A fitted model's guesses for possibly hypothetical materials (not first-principles results).

With ML-DFT (r2SCAN), we obtain for the (100) facet of Sr2SbN3 (space group Cmc21) an ionization energy of 2.9 eV.
Calculations on the (100) surface of SrRh2O4 (space group P21/m) with ML-DFT (r2SCAN) yield an ionization energy of 1.9 eV.
Calculations on the (001) facet of Li2Mg18Ta6In2O37 (space group P-1) with ML-DFT (r2SCAN) yield an ionization energy of 6.0 eV.
With ML-DFT (r2SCAN), we obtain for the (010) facet of triphosphorus pentanitride (P3N5) (space group Pna21) an ionization energy of 7.1 eV.
Calculations on the (101) facet of FeCoAs3Te (space group P21) with ML-DFT (r2SCAN) yield an ionization energy of 4.9 eV.
Calculations on the (22-3) facet of InNb3O9 (space group Cc) with ML-DFT (r2SCAN) yield an ionization energy of 7.3 eV.
Calculations on the (11-1) surface of TlH2Cl3 (space group C2/c) with ML-r²SCAN+rVV10 yield an ionization energy of 7.1 eV.
Calculations on the (01-12) surface of Pb2TeS (space group R-3m) with ML-DFT (r2SCAN) yield an ionization energy of 4.8 eV.